Output of a DFT surrogate for known or invented materials:

amorphous indium silicon gallium oxide (In0.61Si0.31Ga0.08O1.655) by ML-r2SCAN+rVV10 (remark: a learned potential made the glass) => E_form -2.2 eV/atom
monoclinic Mg1 N3 Ta1 Zn1 (Cc) by ML-HSE06 => heat of formation -0.9 eV/atom
SmPtO3F (C2/m), (100) surface, from the bulk band edges by ML-HSE06 (remark: 4f levels left out) => IP 7.3 eV
monoclinic Ag6 Ga5 In1 (C2/m) by ML-r²SCAN => plasma energy ħω_p 7.5 eV
interface between Nb3Pt and ZnTe(110) by ML-r2SCAN with HSE06 band edges (remark: this method failed a lab check) => Ec − EF at the interface 1.0 eV
amorphous Si65Co19Ti16 oxide by ML-r²SCAN (remark: a learned potential made the glass) => static dielectric constant ε0 5.9
AgMg(110) on MoO3(100) (molybdite structure) by ML-r2SCAN+rVV10 with HSE06 band edges => Ec − EF at the interface 0.4 eV
tetragonal Al1 H4 Li1 (I41/a), at 300 K by ML-r²SCAN => monoisotopic lattice thermal conductivity 3 W/m·K